## cadmium indium telluride (I-4, no. 82)
ML-r2SCAN results
high-frequency dielectric constant ε∞ (r2SCAN): 8.4

## CdSe/Hg0.625Cd0.375Se0.25Te0.75 heterojunction, pseudomorphic on MgTe(001)
ML-HSE06+SOC results
remark: this method failed a lab check
conduction band offset (second layer relative to the first layer): -0.36 eV